Properties predicted by machine learning for materials that may not exist:

SrNi₂PO₇ in No. 2 | ML-r2SCANh | low-frequency dielectric constant 10.8
Mn(SeO₃)₂ (manganese(IV) selenite) in No. 14, Ru_O defect, in the growth that favours it most | ML-r2SCAN with HSE06 band edges (remark: further charges may be stable) | defect formation energy with E_F halfway between the VBM and CBM 4.89 eV
Ge₀.₇₈₁₂₅Si₀.₂₁₈₇₅/Al₀.₆₂₅Ga₀.₃₇₅As₀.₈₇₅Sb₀.₁₂₅ heterojunction, pseudomorphic on Si₀.₂₅Ge₀.₇₅(001) | ML-HSE06 with spin–orbit coupling (remark: this method failed a lab check) | VBO (Si₀.₂₁₈₇₅Ge₀.₇₈₁₂₅ relative to Al₀.₆₂₅Ga₀.₃₇₅As₀.₈₇₅Sb₀.₁₂₅) 0.48 eV
ZrTi₂C in No. 166 | ML-r2SCAN meta-GGA | modulus of rigidity 55 GPa
Sn(100) in contact with YF₃(010) (β-YF3 type) | ML-r2SCAN+rVV10 with HSE06 band edges | n-type Schottky barrier 3.74 eV
Ba₃In₂Al₃ (101̄3) surface in No. 194 | ML-r2SCAN meta-GGA | work function φ 2.61 eV
Zr₇WO₁₆ (11̄1) surface in No. 1 | ML-r2SCAN meta-GGA | surface formation energy 1.31 J/m2
ordered Sn₀.₅Si₀.₅ (011) surface in No. 11 | ML-r2SCAN meta-GGA | work function φ 4.50 eV